Calculated results with some random noise added

* m-hafnium(IV) oxide, Ti-F pair (Ti_Hf–F_O): approximate HSE06 charge-state transition level (+1/0) referenced to the VBM 3.27 eV
* 4H-SiC (space group P63mc), Mg on Si's site next to O on C's site: approximate HSE06 acceptor ionization energy (0/−1) 3.28 eV